Estimates for ideal, clean interfaces

With ML-r2SCAN+rVV10, we obtain for Pnma NiGe(001) on R-3 BaSnF6(10-10) (remark: this method failed a lab check: work of separation) a work of separation of 0.32 J m-2.
With ML-r2SCAN+rVV10, we obtain for a hexagonal MoN(11$\bar{2}$0)/λ-LaBO$_3$(011) stack (remark: this method failed a lab check: work of separation) a work of separation of 1.76 J m-2.